Surrogate-model predictions (not calculations)

formula & symmetry & functional & remark & result \\
\hline
MoSSe3W & P3m1 & ML-r2SCAN & without LO-TO splitting & highest zone-center phonon 420 cm-1 \\
solid solution of bromine in iridium at a temperature of 600 K & - & ML-r2SCAN & - & free energy of segregation to grain boundaries -1.80 eV \\
Fm-3m Li2O(111) on I41/amd ThSiO4(100) & - & ML-r2SCAN+rVV10 & this method failed a lab check & work of separation 0.88 J/m² \\
amorphous Si40As10Te50 & - & ML-r2SCAN with HSE06's shift & a learned potential made the glass; this method failed a lab check & predicted Tauc gap 1.13 eV \\